# Estimates from a network trained on simulations for known or invented materials (not simulated directly)

[ML-r²SCAN+U+rVV10] hexagonal Br₆CeLa in P6̄: ΔE to next CB (same spin) = 0.0 eV
[ML-r²SCAN+U] trigonal Ba₆Co₁₁Na₂O₂₆ in P3̄m1: ΔE to next CB (same spin) = 0.0 eV
[ML-r²SCAN] cubic B₃H₁₂Np in Fm3̄c: ΔE to next CB (same spin) = 0.0 eV
[ML-r²SCAN+U] RbK2GdBr6 in R3: ΔE to next CB (same spin) = 0.0 eV
[ML-r²SCAN] monoclinic As₄GdO₁₆Pr₃ in P2₁: ΔE to next CB (same spin) = 0.2 eV
[ML-r²SCAN+rVV10] NiPtS2Br2 in P-3m1: ΔE to next CB (same spin) = 0.0 eV
[ML-r²SCAN+rVV10] rhombohedral In₂MnO₁₆Sr₇ in R3m: ΔE to next CB (same spin) = 0.0 eV
[ML-r²SCAN] trigonal FeMnO₆Pb in P3̄: ΔE to next CB (same spin) = 0.4 eV
[ML-r²SCAN+rVV10] V3Cu2AgF18 in C2/m: ΔE to next CB (same spin) = 0.0 eV
[ML-r²SCAN+U] RbCoO2 in I-42d: ΔE to next CB (same spin) = 0.1 eV
[ML-r²SCAN+U] trigonal Al₂Li₂Ni₉O₂₄Zn₁₁ in P3̄m1: ΔE to next CB (same spin) = 0.6 eV
[ML-r²SCAN+rVV10] monoclinic BiCl₆CsCu in C2: ΔE to next CB (same spin) = 2.8 eV